formula; symmetry; case; functional; site-exchange energy for two neighboring atoms [eV]
Fe4Ni3; I4/mmm; Fe and Ni on each other's sites, charge: 0; ML-r2SCAN; 0.08
orthorhombic lanthanum scandium oxide; Pnma; La_Sc + Sc_La antisite pair, charge: 0; ML-r2SCAN; 3.31
tetragonal Sn₄CuCaO₁₀; P4/ncc; Ca_Cu + Cu_Ca antisite pair, charge: 0; ML-r2SCAN; 1.59
cubic Ni₄MgSb; F-43m; Mg_Sb + Sb_Mg antisite pair, charge: 0; ML-r2SCAN; 0.45
rhombohedral Ga₂V₅B₂C; R-3m; V–C antisite pair, charge: 0; ML-r2SCAN; 5.80
RuMg6Ta5; Cmmm; Ta and Ru on each other's sites, charge: 0; ML-r2SCAN; 0.10
monoclinic CuSr₂As₂; C2/m; Sr_Cu + Cu_Sr antisite pair, charge: 0; ML-r²SCAN+rVV10; 3.49
SrIr4O8; Imm2; Sr and Ir on each other's sites, charge: 0; ML-r2SCAN; 3.97